Learned estimates of DFT results for real and hypothetical materials (not calculations):

crystal	theory	remark	electron barrier height [eV]
PdTe$_2$(0001) (P$\bar{3}$m1) on a BaSrTi$_2$O$_6$(110) (I4mm) [perovskite (100)] substrate	ML-r2SCAN+rVV10 with HSE06 band edges	this method failed a lab check	1.10
Fe(100) (Im$\bar{3}$m) on an AlInN$_2$(010) (Pmc2$_1$) [wurtzite (10-10)] substrate	ML-r2SCAN+rVV10 with HSE06 band edges	this method failed a lab check	0.51
ThGe(100) (Fm$\bar{3}$m) on a CaCO$_3$(0001) (R$\bar{3}$c) substrate	ML-r2SCAN+rVV10 with HSE06 band edges	this method failed a lab check	2.69
WC(11$\bar{2}$0) (P$\bar{6}$m2) on a Ca$_2$AsI(10$\bar{1}$4) (R$\bar{3}$m) substrate, coincidence cell 3	ML-r2SCAN+rVV10 with HSE06 band edges	this method failed a lab check	0.82
Ti$_3$Ge(110) (I$\bar{4}$) on a Cr$_2$O$_3$(01$\bar{1}$2) (R$\bar{3}$c) substrate	ML-r2SCAN+rVV10 with HSE06 band edges	this method failed a lab check	1.47
Mo$_2$N(001) (I4$_1$/amd) on a CaS(100) (Fm$\bar{3}$m) substrate	ML-r2SCAN+rVV10 with HSE06 band edges	this method failed a lab check	0.52
Al(110) (Fm$\bar{3}$m) on a Ba$_2$HfS$_4$(001) (I4/mmm) substrate	ML-r2SCAN+rVV10 with HSE06 band edges	this method failed a lab check	-0.65
TiIr$_3$(100) (Pm$\bar{3}$m) on a CaCl$_2$(100) (Pnnm) substrate	ML-r2SCAN+rVV10 with HSE06 band edges	this method failed a lab check	3.17
P4/mbm Mo3B2(100) on Pa-3 RuS2(100)	ML-r2SCAN+rVV10 with HSE06 band edges	this method failed a lab check	0.18
Ni$_3$C(01$\bar{1}$2) (R$\bar{3}$c) on a CaZnF$_4$(112) (I4$_1$/a) substrate	ML-r2SCAN+rVV10 with HSE06 band edges	this method failed a lab check	2.23
NdPt$_2$(110) (Fd$\bar{3}$m) on a MgO(100) (Fm$\bar{3}$m) substrate	ML-r2SCAN+rVV10 with HSE06 band edges	this method failed a lab check; 4f levels left out	2.91
ScAl$_3$(111) (Pm$\bar{3}$m) on a GeAsSe(001) (Pnna) substrate	ML-r2SCAN+rVV10 with HSE06 band edges	this method failed a lab check	0.91
Cr$_2$AlC(0001) (P6$_3$/mmc) on a SrTe(100) (Fm$\bar{3}$m) substrate	ML-r2SCAN+rVV10 with HSE06 band edges	this method failed a lab check	0.15
MgAu(100) (Pm$\bar{3}$m) on a BaTiO$_3$(100) (P4mm) substrate	ML-r2SCAN+rVV10 with HSE06 band edges	this method failed a lab check	0.04
Er(10$\bar{1}$1) (P6$_3$/mmc) on an AlSb(110) (F$\bar{4}$3m) substrate	ML-r2SCAN+rVV10 with HSE06 band edges	this method failed a lab check; 4f levels left out	0.82
Al(110) (Fm$\bar{3}$m) on a Ca$_2$Ge(100) (Pnma) substrate, coincidence cell 2	ML-r2SCAN+rVV10 with HSE06 band edges	this method failed a lab check	0.36
CoB(001) (Pnma) on a NaCl(110) (Fm$\bar{3}$m) substrate, coincidence cell 3	ML-r2SCAN+rVV10 with HSE06 band edges	this method failed a lab check	2.56
P4/nmm TaMoN(001) on P42/nmc HfO2(001), fit 2	ML-r2SCAN+rVV10 with HSE06 band edges	this method failed a lab check	1.40
W(110) (Pm$\bar{3}$n) on a CaZn$_2$As$_2$(0001) (P$\bar{3}$m1) substrate, coincidence cell 2	ML-r2SCAN+rVV10 with HSE06 band edges	this method failed a lab check	0.68
P63/mmc Ru(0001) on Fdd2 Ba3P4(010)	ML-r2SCAN+rVV10 with HSE06 band edges	this method failed a lab check	0.40
Mo$_3$Ge(110) (Pm$\bar{3}$n) on an AgAlS$_2$(101) (I$\bar{4}$2d) substrate	ML-r2SCAN+rVV10 with HSE06 band edges	this method failed a lab check	1.29
Pt(100) (Fm$\bar{3}$m) on a CaO(100) (Fm$\bar{3}$m) substrate	ML-r2SCAN+rVV10 with HSE06 band edges	this method failed a lab check	2.88
V(100) (Im$\bar{3}$m) on a HfS$_2$(0001) (P$\bar{3}$m1) substrate	ML-r2SCAN+rVV10 with HSE06 band edges	this method failed a lab check	0.29
Bi(01$\bar{1}$2) (R$\bar{3}$m) on a LaOF(100) (P4/nmm) substrate	ML-r2SCAN+rVV10 with HSE06 band edges	this method failed a lab check	3.64